# ML estimates for real and hypothetical materials (not calculations)

| Crystal | Symmetry | Method | Specific surface energy [J/m2] |
|---|---|---|---|
| Sr2NiAs2 (112) | No. 71 | ML-r2SCAN | 0.68 |